Rough figures, taken from calculations and perturbed at random.

With exchange and correlation described by approximate HSE06 hybrid DFT, the segregation energy relative to bulk silicon for substitutional Al on the Si site at the GaP/Si(001) interface (1.69×10¹⁴/cm²) is -1.12 eV.
Going by approximate r2SCAN meta-GGA, the segregation energy relative to bulk germanium for an interstitial sodium impurity at the film-substrate interface of Si0.5Ge0.5 on Ge(001) (1.55×10¹⁴/cm²) (remark: the alloy is an ordered stand-in) should be -0.11 eV.
As for Na_i at the Ge/Si(001) heterointerface (0.84×10¹⁴/cm²), the segregation energy relative to bulk silicon with approximate r2SCAN meta-GGA comes out at -0.4 eV.
In approximate r2SCAN meta-GGA, the segregation energy relative to bulk silicon associated with an interstitial chlorine impurity at the film-substrate interface of Si0.5Ge0.5 on Si(001) (0.84×10¹⁴/cm²) (remark: the alloy is an ordered stand-in) is about -0.08 eV.
We consider Sn incorporated on Ga or In sites at the In0.5Ga0.5As/InP(001) heterojunction interface (0.72×10¹⁴/cm²), for which the approximate r2SCAN meta-GGA segregation energy from bulk InP is about -0.19 eV.
Based on approximate HSE06 hybrid DFT, the segregation energy from bulk GaN for Cd in place of Ga or In at the interface of In0.25Ga0.75N on GaN(0001) (2.85×10¹⁴ per cm²) (remark: a nearly equal site gives another shift) is estimated at about -0.3 eV.
Result for C substituting for Ge or Si at the Si/Si0.75Ge0.25(001) interface (1.66×10¹⁴/cm²) (remark: the alloy is an ordered stand-in), approximate r2SCAN meta-GGA level, segregation energy relative to bulk silicon: about -0.1 eV.
Checked the approximate r2SCAN meta-GGA segregation energy from bulk Al0.25Ga0.75As for Cd incorporated on Al or Ga sites at the Al0.25Ga0.75As/GaAs(001) heterojunction interface (0.78×10¹⁴/cm²) and got 0.03 eV.
Turning to Zn substituting for Ge or Si at the interface of Ge grown on Si0.25Ge0.75(001) (1.59×10¹⁴/cm²) (remark: the alloy is an ordered stand-in), the approximate r2SCAN meta-GGA segregation energy from bulk Si0.25Ge0.75 amounts to -0.12 eV.
As for Si0.5Ge0.5 on (111) Si with Ga substitution for either Ge or Si at the interface (0.65×10¹⁴/cm²) (remark: the alloy is an ordered stand-in), the segregation energy from bulk Si0.5Ge0.5 with approximate r2SCAN meta-GGA comes out at 0.1 eV.
For In0.25Ga0.75As on (001) GaAs with C substitution for As at the interface (1.56×10¹⁴/cm²), the segregation energy from bulk In0.25Ga0.75As at the approximate r2SCAN meta-GGA level of theory is 0.1 eV.
We consider Ge in place of Al or Ga at the interface of Al0.25Ga0.75N on GaN(0001) (0.95×10¹⁴ per cm²), for which the approximate r2SCAN meta-GGA segregation energy from bulk GaN is 0.0 eV.
We report the approximate r2SCAN meta-GGA segregation energy relative to bulk germanium for Te in place of Ge at the interface of GaAs on Ge(001) (1.55×10¹⁴ per cm²) as about -0.12 eV.
This section concerns AlAs on (001) GaAs with Se substitution for As at the interface (1.56×10¹⁴/cm²), whose segregation energy from bulk AlAs in approximate HSE06 hybrid DFT is about 0.03 eV.
We report the approximate HSE06 hybrid DFT segregation energy from bulk GaAs for O in place of As at the interface of Al0.5Ga0.5As on GaAs(001) (1.56×10¹⁴ per cm²) as -1.04 eV.
Approximate HSE06 hybrid DFT segregation energy relative to bulk germanium for substitutional N on the Ge site at the GaAs/Ge(110) interface (1.46×10¹⁴/cm²): about -0.41 eV.
For Zn in place of Al or In at the interface of In0.5Al0.5As on InP(001) (0.72×10¹⁴ per cm²), approximate r2SCAN meta-GGA gives the segregation energy from bulk In0.5Al0.5As as 0.06 eV.
